Machine-learning estimates, not calculations

surrogate r2SCAN+rVV10 run on Bi(01-12) with a Fe2B(211) overlayer finished: work of separation = 2 J/m²
surrogate r2SCAN+rVV10 run on Pt3Sn(111) on NaF(001) (rock salt structure) (remark: this method failed a lab check: a work of adhesion's change between two substrates) finished: work of separation = 0.4 J/m²
surrogate r2SCAN+rVV10 run on OsSi(100) with a MgCu2(110) overlayer (remark: this method failed a lab check: work of separation) finished: work of separation = 3.7 J/m²
surrogate r2SCAN+rVV10 run on SrMg2N2(0001) with a CuAu3(111) overlayer (remark: this method failed a lab check: work of separation) finished: work of separation = 1.4 J/m²